BaYCuO3 (space group P63/mmc), O migration by the vacancy mechanism, charge: -2, path: the easiest by ML-HSE06 on a learned potential's paths => diffusion barrier 0.96 eV
intermetallic Y₂Cd (space group I4/mmm), interstitial Y diffusion, path: the easiest by ML-r²SCAN on a learned potential's paths => diffusion barrier 0.30 eV
Sr₂P₂Se₆ (space group P4₂/m), Se diffusion via vacancies, ion charge: -2, path: the easiest by ML-HSE06 on a learned potential's paths => diffusion barrier 0.77 eV
lithium magnesium palladium silicide LiMgPdSi (space group F-43m), Pd diffusion via vacancies, path: the easiest by ML-r²SCAN on a learned potential's paths => diffusion barrier 1.59 eV
ordered LiAlSi₀.₅Sn₀.₅S₄ (space group I-4), S diffusion via vacancies, ion charge: -2, path: the easiest by ML-r²SCAN+rVV10 on a learned potential's paths => diffusion barrier 1.03 eV
lead platinum oxide Pb₆PtO₈ (space group P1), O diffusion via vacancies, ion charge: -2, path: the easiest by ML-r²SCAN on a learned potential's paths => diffusion barrier 0.75 eV
radium barium niobium oxide Ra₂BaNb₂O₈ (space group C2/c), Ra diffusion via vacancies, ion charge: 1, path: the easiest by ML-r²SCAN on a learned potential's paths => diffusion barrier 1.31 eV
rubidium gallium molybdenum oxide RbGaMo₂O₈ (space group P-3m1), Rb diffusion via vacancies, ion charge: 2, path: the easiest by ML-r²SCAN on a learned potential's paths => diffusion barrier 1.41 eV
ZnGeO3 (space group C2/c), Zn migration by the vacancy mechanism, charge: 2, path: the easiest by ML-r²SCAN on a learned potential's paths => diffusion barrier 0.81 eV
gallium iron nickel boride Ga₄Fe₂₁Ni₂₁B₁₂ (space group Pmmm), Fe diffusion via vacancies, path: the easiest by ML-r²SCAN on a learned potential's paths => diffusion barrier 1.63 eV
La2Sn2O7 (space group Fd-3m), O migration by the vacancy mechanism, charge: -2, path: the easiest by ML-r²SCAN on a learned potential's paths => diffusion barrier 0.77 eV
intermetallic Ba₃Al₂Bi₄ (space group C2/c), Ba diffusion via vacancies, ion charge: 3, path: the easiest by ML-HSE06 on a learned potential's paths => diffusion barrier 0.89 eV
intermetallic TaW₂ (space group Fmmm), W diffusion via vacancies, path: the easiest by ML-r²SCAN on a learned potential's paths => diffusion barrier 2.27 eV
GaSbO₃ (space group Pnma), Ga diffusion via vacancies, ion charge: 3, path: the easiest by ML-r²SCAN+rVV10 on a learned potential's paths => diffusion barrier 1.81 eV
V (space group Im-3m), V migration by the vacancy mechanism, path: the easiest by ML-r²SCAN on a learned potential's paths => diffusion barrier 0.50 eV
barium technetium oxide Ba₃Tc₂O₇ (space group I4/mmm), interstitial Ba diffusion, ion charge: 2, path: the easiest by ML-r²SCAN+U on a learned potential's paths => diffusion barrier 1.17 eV
Cd2Zn2Ta2O9 (space group P-3c1), Cd migration by the vacancy mechanism, charge: 2, path: the easiest by ML-r²SCAN on a learned potential's paths => diffusion barrier 0.94 eV
YPd2Be (space group Pnma), Pd migration by the interstitial mechanism, path: the easiest by ML-r²SCAN on a learned potential's paths => diffusion barrier 0.33 eV
La3NiAlSe7 (space group P63), Se migration by the vacancy mechanism, charge: -2, path: the easiest by ML-r²SCAN on a learned potential's paths => diffusion barrier 1.00 eV
C3H8S2 (space group P21/c), S migration by the vacancy mechanism, charge: -2, path: the easiest by ML-r²SCAN+rVV10 on a learned potential's paths => diffusion barrier 1.00 eV
intermetallic AlFe₁₂ (space group I422), Fe diffusion via vacancies, path: the easiest by ML-r²SCAN on a learned potential's paths => diffusion barrier 0.59 eV
strontium ruthenium tungsten oxide SrRuWO₆ (space group P-31c), interstitial Sr diffusion, ion charge: 2, path: the easiest by ML-r²SCAN on a learned potential's paths => diffusion barrier 0.96 eV
NiWSiO₆ (space group Pna2₁), Ni diffusion via vacancies, ion charge: 2, path: the easiest by ML-r²SCAN+U on a learned potential's paths => diffusion barrier 2.15 eV
ZnAl₂O₄ (zinc aluminate) (space group Imma), interstitial Zn diffusion, ion charge: 2, path: the easiest by ML-r²SCAN on a learned potential's paths => diffusion barrier 0.12 eV
InAl3As4 (space group P-43m), Al migration by the interstitial mechanism, charge: 3, path: the easiest by ML-r²SCAN on a learned potential's paths => diffusion barrier 1.40 eV
barium niobium nitride Ba₅NbN₅ (space group Pbcm), Ba diffusion via vacancies, ion charge: 2, path: the easiest by ML-HSE06 on a learned potential's paths => diffusion barrier 0.83 eV
Al2VO4 (space group I41/amd), O migration by the interstitial mechanism, charge: -2, path: the easiest by ML-r²SCAN+U on a learned potential's paths => diffusion barrier 0.44 eV
ordered W₀.₅Mo₀.₅Se₂ (space group P-6m2), interstitial Se diffusion, path: the easiest by ML-r²SCAN+rVV10 on a learned potential's paths => diffusion barrier 0.34 eV
BaAuGa (space group P-6m2), Ga migration by the interstitial mechanism, path: the easiest by ML-r²SCAN on a learned potential's paths => diffusion barrier 0.42 eV
CuAl₂O₄ (copper aluminate) (space group Fd-3m), Cu diffusion via vacancies, ion charge: 2, path: the easiest by ML-r²SCAN on a learned potential's paths => diffusion barrier 0.57 eV
nickel cobalt oxide NiCo₃O₈ (space group R-3m), interstitial O diffusion, path: the easiest by ML-r²SCAN+U on a learned potential's paths => diffusion barrier 1.35 eV
In₇B₆C₇ (space group P6₃mc), C diffusion via vacancies, path: the easiest by ML-r²SCAN on a learned potential's paths => diffusion barrier 2.57 eV